Crystal, Symmetry, Method, Remark, Estimated band gap [eV]
orthorhombic CrHfBi, "Pnma, no. 62", ML-r2SCAN, -, 0.00
hexagonal NdBe₂BN₃H, "P6̄2c, no. 190", ML-TASK, 4f levels left out, 2.91
monoclinic SnS₃, "P2₁/m, no. 11", ML-rev-vdW-DF2, -, 0.00
BaSrMgBi2, Cmc21, ML-r2SCAN+rVV10, -, 0.67
trigonal LiSr₆Y₂O₉, "P3̄1m, no. 162", ML-r2SCAN, -, 0.00
tetragonal Zn₃InAlN₄, "I4̄m2, no. 119", ML-r2SCAN, -, 0.43
rhombohedral Zn₃InAsTe₃, "R3m, no. 160", ML-r2SCAN+rVV10, -, 1.06
triclinic C₁₈H₁₅NbO₃, "P1̄, no. 2", ML-r2SCAN+rVV10, -, 2.48
orthorhombic Na₃Li₃GaMoO₈, "Fmmm, no. 69", ML-r2SCAN+rVV10, -, 0.36
trigonal Tb₂CI₂, "P3̄m1, no. 164", ML-optB86b-vdW, 4f levels left out, 0.31
ScRhMoO6, P21/c, ML-r2SCAN, -, 0.82
cubic Mg₃AgIn, "Pm3̄m, no. 221", ML-r2SCAN, -, 0.00
trigonal HfCrBN, "P3̄m1, no. 164", ML-r2SCAN, -, 0.00
rhombohedral Mg₂FeTeF₆, "R3, no. 146", ML-r2SCAN, -, 0.68
cubic Ba₇SrCr₁₆O₃₂, "Fd3̄m, no. 227", ML-r2SCAN, -, 1.13
hexagonal Zr₆RhIn₂, "P6̄2m, no. 189", ML-r2SCAN, -, 0.00
hexagonal ordered Ge₀.₇₅Sn₀.₂₅, "P6₃/mmc, no. 194", ML-r2SCAN, -, 0.00
orthorhombic Cu₃Au₂Sn₃, "Cmmm, no. 65", ML-r2SCAN, -, 0.00
trigonal PaHfMoO₆, "P3̄1c, no. 163", ML-r2SCAN+U, -, 2.62
monoclinic Pa₂H₁₀C₉IBr₇O₃, "P2, no. 3", ML-r2SCAN+rVV10, -, 1.91
orthorhombic Mn₃Co₄Si₆, "Cmm2, no. 35", ML-r2SCAN, -, 0.00
Ba2Sr5Ca3, C2/m, ML-r2SCAN, -, 0.00
tetragonal CaNd₄Sb₄Te, "I4/mmm, no. 139", ML-r2SCAN, 4f levels left out, 0.00
trigonal LaSc₂P₃, "P3̄m1, no. 164", ML-r2SCAN, -, 0.00